{"compound": "interface of β-Ga2O3 with β-AlIn0.25Ga0.75O3 (substrate: β-Al0.75Ga1.25O3(−201))", "method": "an ML model of a dielectric-dependent hybrid + spin-orbit coupling", "remark": "this method failed a lab check", "conduction band discontinuity ΔE_c (positive if higher in β-AlIn0.25Ga0.75O3) [eV]": 0.6}
{"compound": "Sr2SiO4", "space_group": "Pnma", "method": "ML-r2SCAN+rVV10", "shear modulus of elasticity [GPa]": 38}